ML-r2SCAN+rVV10 gives amorphous Al-Si-Zr-O-N (cation ratio Al:Si:Zr = 64:19:17, N/(N+O) = 0.5) (remark: a learned potential made the glass) a Young's modulus of 177 GPa. ML-r2SCAN+rVV10 predicts that amorphous B40Ca32Si20P8 oxide (remark: a learned potential made the glass) has a Young's modulus of 59 GPa. ML-r2SCAN+rVV10 predicts that amorphous PSiGaOx (P:Si:Ga = 48:29:23) (remark: a learned potential made the glass) has a Young's modulus of 56 GPa. ML-r2SCAN+rVV10 predicts that amorphous HfTaAlOx (Hf:Ta:Al = 56:22:22) (remark: a learned potential made the glass) has a Young's modulus of 139 GPa. ML-r²SCAN predicts that amorphous Fe–Ta–B (44 at.% Fe, 26 at.% Ta and 30 at.% B) (remark: a learned potential made the glass; the modulus is about 15% above a fully relaxed glass's) has a Young's modulus of 207 GPa. ML-r²SCAN gives amorphous Fe–Ti–Si–C (65 at.% Fe, 18 at.% Ti, 11 at.% Si and 6 at.% C) (remark: a learned potential made the glass; the modulus is about 15% above a fully relaxed glass's) a Young's modulus of 145 GPa. ML-r2SCAN+rVV10 gives amorphous ZrAlBOx (Zr:Al:B = 53:35:12) (remark: a learned potential made the glass) a Young's modulus of 135 GPa. ML-r2SCAN+rVV10 gives amorphous Si60Zn30Al10 oxide (remark: a learned potential made the glass) a Young's modulus of 69 GPa. ML-r2SCAN+rVV10 predicts that amorphous Sr-In-Al-O-N (cation ratio Sr:In:Al = 78:19:3, N/(N+O) = 0.48) (remark: a learned potential made the glass) has a Young's modulus of 50.1 GPa. ML-r2SCAN+rVV10 predicts that amorphous SiBCN (atomic ratio Si:B:C:N = 25:9:47:19, ρ = 2.866 g/cm³) (remark: a learned potential made the glass) has a Young's modulus of 300 GPa. ML-r²SCAN gives amorphous Zr68Ni32 (remark: a learned potential made the glass; the modulus is about 15% above a fully relaxed glass's) a Young's modulus of 73 GPa. ML-r2SCAN+rVV10 gives amorphous silicon magnesium oxide (Mg/(Si+Mg) = 0.21) (remark: a learned potential made the glass) a Young's modulus of 73 GPa. ML-r²SCAN gives amorphous Fe67P25Zr5Co3 (remark: a learned potential made the glass; the modulus is about 15% above a fully relaxed glass's) a Young's modulus of 149 GPa. ML-r2SCAN+rVV10 gives amorphous CaTaGaOx (Ca:Ta:Ga = 58:35:7) (remark: a learned potential made the glass) a Young's modulus of 82 GPa. ML-r2SCAN+rVV10 predicts that amorphous Au65Ca35 oxynitride with 15% N (remark: a learned potential made the glass) has a Young's modulus of 52.8 GPa. ML-r2SCAN+rVV10 predicts that amorphous AlZrHfTiOx (Al:Zr:Hf:Ti = 41:33:18:8) (remark: a learned potential made the glass) has a Young's modulus of 144 GPa.